Surrogate-model predictions

compound  symmetry  case  functional  remark  result
β-Si3N4  -  K at a site normally held by Si and the Si vacancy side by side  surrogate HSE06  shallow levels aren't counted  transition level above valence band (0/-1) 1.49 eV
hexagonal GeO2  -  Si occupying one Ge site and the Fe-on-Ge substitution on neighbouring sites  estimated HSE06  shallow levels aren't counted  energy of the +1/0 transition above the valence band top 1.15 eV
polar orthorhombic HfO2  -  C on O's site next to interstitial Fe  estimated HSE06  shallow levels aren't counted  energy of the +1/0 transition above the valence band top 2.88 eV
diamond cubic Si  Fd-3m  1NN complex of the Mn_i defect with P at a site normally held by Si  surrogate HSE06  shallow levels aren't counted  +1/0 level relative to the VBM 0.87 eV
bixbyite Y2O3  -  S on O's site next to interstitial H  ML-predicted HSE06  shallow levels aren't counted  location of ε(+5/+3) above the valence band edge 0.61 eV
bixbyite In2O3  Ia-3  La on In's site next to Zr on In's site  estimated HSE06  shallow levels aren't counted  location of ε(+2/+1) above the valence band edge 0.13 eV
Hf0.5Zr0.5O2 in hafnia's polar orthorhombic form, with Hf and Zr in alternate (001) planes  -  Ca at a Zr site next to substitutional La on the Zr sublattice  estimated HSE06  shallow levels aren't counted  thermodynamic charge transition level (+1/0) from the valence band 0.63 eV
wurtzite AlN  P63mc  Si on the Al sublattice in the first coordination shell of one Re atom in place of a host Al atom  ML-predicted HSE06  shallow levels aren't counted  location of ε(+3/+2) above the valence band edge 1.6 eV
germanium  -  missing germanium atom paired with an extra, interstitial potassium atom  ML-predicted HSE06  shallow levels aren't counted  E(-2/-3) − E_VBM 0.5 eV
sphalerite ZnTe  -  Nb on Zn's site next to interstitial H  surrogate HSE06  shallow levels aren't counted  ε(0/-1) referenced to the valence band edge 1.74 eV
m-ZrO2  -  Ga on Zr's site next to interstitial Cl  surrogate HSE06  shallow levels aren't counted  +2/+1 level, VBM-referenced 0.68 eV
β-Ga2O3  -  Mo_Ga substitutional defect immediately neighbouring Zr occupying one Ga site  ML-estimated HSE06  shallow levels aren't counted  thermodynamic charge transition level (+2/+1) from the valence band 2.76 eV